Estimated by a model fitted to DFT

formula  case  theory  binding energy of the complex (positive means attraction) for (Mo_Ca–Sr_Ca) (q = 0) from Mo_Ca (q = 0) + Sr_Ca (q = 0) [eV]
fluorite calcium difluoride  complex of substitutional Sr on the Ca site and substitutional Mo on the Ca site (Sr_Ca–Mo_Ca)  surrogate hybrid DFT (HSE06)  0.15